Estimates, from a fitted model

For each compound: ML-estimated thermal conductivity [W/(m K)]; ML-estimated formation energy [eV per atom]; ML-estimated Debye temperature [K]
Fe₂PC₅ = 17.4 0.14 630
SiGa₂O₅ = 6.5 -2.6 600
MgSnAg₂ = 63 -0.17 200
SnCd₂ = 37.8 -0.01 180
Ba₃AlSb₃ = 0.84 -1.0 180
Nd₀.₀₂Yb₀.₉₈VO₄ = 4.18 -3.1 420
Ga₃Ni = 31.7 -0.31 350
Ce₃Ni₄Sn₁₃ = 16.7 -0.48 240
Ba₃GaSb₃ = 0.86 -1.0 180
Ba₅Sn₂As₆ = 0.96 -1.0 210
Sr₀.₂₈Ge₀.₇₂Se = 0.90 -0.79 220
NdSO = 3.27 -2.9 350
orthorhombic Na₃PO₄ (space group Imm2, No. 44) = 2.58 -2.5 480
VCdSe₃ = 0.82 -0.67 190
Rb2Be3Mg2Br12 = 0.62 -1.6 150
BaK₂SnSe₄ = 0.92 -1.4 170